Predictions of a model fitted to DFT for materials that may not exist

At the ML-r2SCAN meta-GGA level, Zn₃₂O₁₆TeS₁₅ (space group No. 82) shows an atomic volume of 15.3 Å3/atom.

According to ML-r2SCAN meta-GGA, SnLiTe₂ (space group No. 166) has a ρλ along the most favorable axis of 23.7 ×10⁻¹⁶ Ω m².

According to ML-r2SCAN+rVV10, NiGeSe₃ (space group No. 148) (T = 300 K) has a phonon thermal conductivity of 7.1 W/(m·K).

According to ML-r2SCAN+rVV10, Ca8La2Ag7Se7I13 (space group P-1) has a Debye temperature θD from the average phonon frequency of 202 K.